| Compound | Space group | Theory | Formation energy [eV per atom] |
|---|---|---|---|
| TbY3O6 | Ia-3, no. 206 | ML-HSE06 hybrid DFT | -3.72 |